Estimates from a network trained on simulations (not calculations)

With ML-r2SCAN+rVV10, we obtain for amorphous GeO$_{2}$–La$_{2}$O$_{3}$ (96.4 mol% GeO$_{2}$, 3.6 mol% La$_{2}$O$_{3}$) (remark: a learned potential made the glass) a Young's modulus E of 49 GPa.

Calculations on a (101) slab of MgSrPF (P4/nmm, tetragonal) (from the bulk band edges) with ML-HSE06 yield an ionization potential (IP) of 4.2 eV.